Learned estimates of DFT results for possibly hypothetical materials (not calculations):

[ML-r²SCAN+rVV10] Ag6CaGe2(100) in P4/mmm: electron work function = 4.07 eV
[ML-r²SCAN+rVV10 with HSE06 band edges] KZnF3(110) covered by LiF(100): ΔE_v (film relative to the substrate) = -0.67 eV
[ML-DFT-r2SCAN] MgRh4Sc5 in Pnnm: electrical resistivity at 300 K = 17.0 μΩ·cm
[ML-DFT-r2SCAN] crystalline MoTa/a-Al2O3 interface (remark: a learned potential made the glass; this method failed a lab check): WF_eff = 4.15 eV
[ML-r²SCANh] Lu2O5Zn2 in C2/c: electronic contribution to the dielectric constant = 3.70
[ML-DFT-r2SCAN] Al2AuTi in Ama2: plasma energy = 3.25 eV
[ML-r²SCAN with HSE06 band edges] ZrB12/α-Ga2O3(0001) Schottky junction (remark: this method failed a lab check): electron Schottky barrier = 0.25 eV
[ML-DFT-r2SCAN] Mo3Ni4Si(010) in P-1: surface energy per unit area = 2.61 J m-2
[ML-DFT-r2SCAN] Sc3Si2(211) in P4/mbm: electron work function = 3.59 eV
[ML-r²SCAN+rVV10] Cl3Na2Tl in Pmc21, temperature: 300: isotope-pure κ_ph at room temperature, averaged over directions (BTE, r2SCAN) = 0.62 W/(m·K)
[an ML model of a learned potential] a-Ga0.39As0.15Se0.46: ρ_mass = 4.56 g/cm3
[ML-r²SCAN+rVV10] Hf3SSe2Te3 in P3m1: modulus of rigidity (G) = 22.1 GPa
[ML-DFT-r2SCAN] Li2BiO4·H2O in P21: predicted band gap = 1.37 eV
[ML-DFT-r2SCAN] La4O9Y2 in P21/c, neutral missing O atom, O-rich: E_form = 6.53 eV
[ML-DFT-r2SCAN] Ba3La3Nb2Sc2 in P42/mnm: average linear thermal expansion coefficient at room temperature = 12.8 ppm/K
[ML-DFT-r2SCAN] La3LuCu9H3O21 in R3: electronic contribution to the dielectric constant = 9.5
[ML-r²SCAN+rVV10] Bi4GeSeTe6 in P-3m1 (remark: without LO-TO splitting): ω_max(Γ) = 160 cm-1
[ML-r²SCAN+rVV10] Cl6MgNb(10-13) in P-31c: surface energy per unit area = 0.21 J m-2
[ML-r²SCAN+U] O6SbTaZn2 in P-1: effective mass of a hole (m*_h) = 2.28 m₀
[ML-r²SCAN+rVV10] C13H20Br2O5 in I-4c2: effective mass of a hole (m*_h) = 11.6 m₀
[ML-DFT-HSE06] K2SnF6 (potassium hexafluorostannate(IV)) in P42/mnm: electronic contribution to the dielectric constant = 1.87
[ML-DFT-r2SCAN] (Ca,Ce)O_x-inserted amorphous SiO2/HfO2 at a cation dose of 3.6×10¹⁴ cm⁻² (50% Ca, 50% Ce) (remark: a learned potential made the glass; this method failed a lab check; the HfO2 is largely crystalline): change in threshold voltage = -0.632 V
[ML-r²SCAN+rVV10 with HSE06 band edges] R-3m Bi2GeTe4(0001) on P63mc GaN(11-20): ΔE_v (film relative to the substrate) = 0.88 eV
[ML-DFT-r2SCAN] La2Li3O12P3 in R-3: m_e* = 31 m₀